# Machine-learning estimates (not first-principles results)

## H-terminated diamond(110) covered by Pt5Ga3
ML-r2SCAN results
interface energy: 0.24 J/m²

## germanium(111) covered by WIr3
ML-r2SCAN results
interface energy: 1.09 J/m²

## β-Ga2O3(001) covered by trivanadium silicide
ML-r2SCAN results
interface energy: 0.16 J/m²

## AlGaSb2(001) covered by TiIr
ML-r2SCAN results
interface energy: 0.69 J/m²

## Fe on 6H-SiC(000-1)
ML-r2SCAN results
interface energy: 4.30 J/m²

## Ti2N on Ga2AsP(110)
ML-r2SCAN results
interface energy: 0.96 J/m²

## 6H-SiC(000-1) covered by cobalt disilicide
ML-r2SCAN results
interface energy: 1.74 J/m²

## gallium antimonide (001) covered by MoRh3
ML-r2SCAN results
interface energy: 0.37 J/m²

## 6H-SiC(000-1) covered by V3Rh
ML-r2SCAN results
interface energy: 1.76 J/m²

## cadmium telluride (001) covered by NbGa3
ML-r2SCAN results
interface energy: 1.10 J/m²

## VRh3 on 3C-SiC(001)
ML-r2SCAN results
interface energy: 1.38 J/m²

## O-terminated diamond(110) covered by Pd5B2
ML-r2SCAN results
interface energy: 0.68 J/m²

## zinc selenide (110) covered by IrSn2
ML-r2SCAN results
interface energy: 1.02 J/m²

## silicon(111) covered by nickel monophosphide, with segregated Au
ML-r2SCAN results
interface energy: 0.85 J/m²

## zinc selenide (001) covered by Ni2Ga3
ML-r2SCAN results
interface energy: 1.13 J/m²

## c-BN(110) covered by nickel arsenide
ML-r2SCAN results
interface energy: 3.68 J/m²

## indium phosphide (110) covered by HfOs
ML-r2SCAN results
interface energy: 0.67 J/m²

## aluminum arsenide (001) covered by YGa2
ML-r2SCAN results
interface energy: 0.21 J/m²

## cadmium sulfide (10-10) covered by TiPt3
ML-r2SCAN results
interface energy: 1.03 J/m²

## zinc oxide (10-10) covered by Mg2La
ML-r2SCAN results
interface energy: -6.41 J/m²

## zinc oxide (10-10) covered by iron
ML-r2SCAN results
interface energy: 3.55 J/m²

## aluminum nitride (10-10) covered by europium disilicide
ML-r2SCAN results
interface energy: 1.67 J/m²

## AlGaSb2(110) covered by Rh2Ge
ML-r2SCAN results
interface energy: 0.18 J/m²

## aluminum antimonide (001) covered by ruthenium dioxide
ML-r2SCAN results
interface energy: -4.74 J/m²